Surrogate-model predictions

ML-predicted r2SCAN+rVV10 predicts that a Nb3Pt (111)/Al (111) stack has a work of separation per unit area of 4.02 J/m².

ML-predicted r2SCAN+rVV10 predicts that a CoPt (100)/RuSe2 (100) stack (remark: this method failed a lab check: work of separation) has a work of separation per unit area of 2.21 J/m².

ML-predicted r2SCAN+rVV10 gives I-4 ZnGa2S4(100) on P4/nmm WO3(001) a work of separation per unit area of 0.21 J/m².

ML-predicted r2SCAN+rVV10 predicts that a HfH2 (101)/ThRh3 (100) stack has a work of separation per unit area of 4.53 J/m².